# Values estimated by a neural network for real and hypothetical materials (not first-principles results)

orthorhombic Sn4Sr3BaS8 (1 1 1) (Pmm2, No. 25) / ML-r²SCAN+rVV10 / surface energy per unit area: 0.51 J/m2
monoclinic Rb2AgP4PtAu2 (P2, No. 3) / ML-G0W0 with spin-orbit coupling / predicted energy gap: 0.81 eV
hexagonal Pb3La5P (11-22) (P6_3/mcm, No. 193) / ML-DFT-r2SCAN / vacuum work function: 3.16 eV
rhombohedral YAgTe2 (R-3m, No. 166), neutral vacant Ag site (Va_Ag), Ag-rich growth conditions / ML-r²SCAN+rVV10 / ΔE_f: 0.02 eV
orthorhombic AuPdPtHf (Pmmm, No. 47), palladium–platinum anti-site defect pair, charge: 0 / ML-DFT-r2SCAN / formation energy of a close antisite pair: 0.00 eV
Co(0001) on SnO2(100) (rutile structure) / ML-r²SCAN+rVV10 (remark: this method failed a lab check) / ideal work of separation: 1.94 J/m2
monoclinic MgMoO4 (magnesium molybdate) (C2/m, No. 12), N-for-O substitution (N_O) / ML-DFT-HSE06 (remark: further charges may be stable) / (+1/0) CTL above the VBM: 0.94 eV
NdNb3 homobilayer / ML-r²SCAN+rVV10 (remark: this method failed a lab check) / W_sep: 0.408 J/m2
trigonal Y2O2(CN2) (yttrium dioxymonocyanamide) (P-3m1, No. 164), (10-13) face, from the bulk band edges / ML-DFT-r2SCAN / ionization potential: 5.97 eV
orthorhombic Sc2Ga4O9 (Pbcn, No. 60) / ML-DFT-r2SCAN / bulk modulus B: 190 GPa
non-crystalline (Al2O3)0.632(SiO2)0.246(La2O3)0.123 / an ML model of a learned potential / ρ_mass: 3.44 g/cc
non-crystalline Ge29Se46S25 (at.%) / ML-r²SCAN+D3 (remark: a learned potential made the glass) / predicted bandgap energy with band tails omitted: 1.93 eV
triclinic Mo5Ca4O17 (1 0 0) (P-1, No. 2) / ML-DFT-r2SCAN / ionization potential: 4.62 eV
amorphous S83U15Ti2 oxynitride with 40% N / an ML model of a learned potential / ρ_mass: 3.50 g/cc
In0.25Al0.75As0.75P0.25–Ge heterointerface grown on Si(001) / ML-HSE06+SOC (remark: this method failed a lab check) / VBM of In0.25Al0.75As0.75P0.25 relative to Ge: -1.06 eV
Ga (I4/mmm), dilute Al solute / ML-DFT-r2SCAN / E_sol relative to the pure solute element: 0.26 eV
YC2 on top of CdSe (000-1) / ML-DFT-r2SCAN / interface energy per unit area: -1.17 J/m2
Sc3In on top of InP (001) / ML-r²SCAN with HSE06 band edges (remark: this method failed a lab check) / n-type barrier height: 0.09 eV
monoclinic C4H8AgN3S (P2_1/m, No. 11), vacant Ag site (Va_Ag) / ML-r²SCAN with HSE06 band edges (remark: further charges may be stable) / acceptor ionization energy (0/-1): 1.57 eV
non-crystalline (SiO2)0.857(B2O3)0.109(Al2O3)0.034 / ML-DFT-r2SCAN (remark: a learned potential made the glass) / zero-frequency dielectric constant: 3.79
a-HfO2 with a Sc3Bi metal gate / ML-DFT-r2SCAN (remark: a learned potential made the glass) / work of adhesion W_ad for rigid separation: 3.13 J/m2
orthorhombic GeAsSe (001) covered by Mn5Si3-type Y5Si3 (10-10) / ML-r²SCAN+rVV10 (remark: this method failed a lab check) / ideal work of separation: 2.46 J/m2
amorphous Al44Zn27Hf18Ag11 oxide / ML-r²SCAN+rVV10 (remark: a learned potential made the glass) / Young's modulus E: 119 GPa
rhombohedral Fe2(SO4)3 (ferric sulphate) (R-3, No. 148), calculated at 300 K / ML-r²SCAN+rVV10 / phonon thermal conductivity of the isotopically pure crystal: 1.35 W m⁻¹ K⁻¹
tetragonal LaOF (lanthanum oxide fluoride) (P4/nmm, No. 129), fluorine–oxygen anti-site defect pair, charge: 0 / ML-DFT-r2SCAN / formation energy of a close antisite pair: 0.47 eV
monoclinic Al2In2Y3 (C2/m, No. 12), neutral vacant In site (Va_In), In-rich growth conditions / ML-DFT-r2SCAN / ΔE_f: 1.95 eV
TiAs2O7 (P21/c), neutral O vacancy, O-rich / ML-DFT-r2SCAN / ΔE_f: 1.94 eV
CdSe/Zn0.125Cd0.1875Mg0.6875Se on InP(001) / ML-HSE06+SOC (remark: this method failed a lab check) / VBM of CdSe relative to Zn0.125Cd0.1875Mg0.6875Se: 0.62 eV
P63/mmc MoTe2(0001) on Fm-3m RbH(100) / ML-r²SCAN+rVV10 with HSE06 band edges / VBM of MoTe2 relative to RbH: -0.26 eV
ZrNi2Ga on top of Si (110) / ML-DFT-r2SCAN / interface energy per unit area: 0.07 J/m2
hexagonal TaSi2N4 (0001) (P-6m2, No. 187) / ML-r²SCAN+D4 / vacuum work function: 4.93 eV
amorphous Hf80Mg13Nb7 oxide / ML-r²SCAN+rVV10 (remark: a learned potential made the glass) / mass density ρ_m: 8.62 g/cc